Estimated by a model fitted to DFT

{"compound": "cubic GaAs", "system": "Li_Ga-Sc_Ga", "method": "ML-predicted HSE06", "remark": "shallow levels aren't counted", "(0/1-) acceptor level above the valence band [eV]": 0.11}
{"compound": "InGaZnO4", "space_group": "P2/m, No. 10", "system": "N_O-Y_Zn, long-range-ordered alloy", "method": "ML-predicted HSE06", "remark": "shallow levels aren't counted", "(1+/0) donor level above the valence band [eV]": 1.43}
{"compound": "cubic In2O3", "system": "S_O-F_i", "method": "ML-HSE06", "remark": "shallow levels aren't counted", "(5+/3+) transition level above the valence band [eV]": 1.01}
{"compound": "monoclinic ZrO2", "space_group": "P21/c, No. 14", "system": "Na_i-O_i", "method": "estimated HSE06", "remark": "shallow levels aren't counted", "(1+/1-) transition level above the valence band [eV]": 2.17}
{"compound": "alpha-quartz SiO2", "space_group": "P3221, No. 154", "system": "Al_Si-Li_Si", "method": "surrogate HSE06", "remark": "shallow levels aren't counted", "(3-/4-) transition level above the valence band [eV]": 5.43}
{"compound": "θ-Al2O3", "space_group": "C2/m", "system": "In on Al's site next to N on O's site", "method": "ML-HSE06", "remark": "shallow levels aren't counted", "(3+/2+) triple donor level above the valence band [eV]": 0.35}
{"compound": "wurtzite GaN", "space_group": "P63mc", "system": "La on Ga's site next to Te on N's site", "method": "ML-HSE06", "remark": "shallow levels aren't counted", "(2+/1+) double donor level above the valence band [eV]": 0.41}
{"compound": "HfZrO4", "space_group": "Pc, No. 7", "system": "C_Zr-Sb_Hf, long-range-ordered alloy", "method": "surrogate HSE06", "remark": "shallow levels aren't counted", "(3-/5-) transition level above the valence band [eV]": 5.05}
{"compound": "2H-WSe2", "space_group": "P63/mmc, No. 194", "system": "F_Se-Ga_W", "method": "estimated HSE06", "remark": "shallow levels aren't counted", "(1-/2-) double acceptor level above the valence band [eV]": 0.82}
{"compound": "sinoite (Si2N2O)", "system": "Cl_O-Zn_Si", "method": "ML-predicted HSE06", "remark": "shallow levels aren't counted", "(1-/3-) transition level above the valence band [eV]": 5.97}
{"compound": "zincblende InP", "space_group": "F-43m, No. 216", "system": "Ga_P-O_i", "method": "ML-estimated HSE06", "remark": "shallow levels aren't counted", "(1+/0) donor level above the valence band [eV]": 0.6}
{"compound": "beta-SiC", "system": "Cl_C-Sc_Si", "method": "surrogate HSE06", "remark": "shallow levels aren't counted", "(2+/1+) double donor level above the valence band [eV]": 1.92}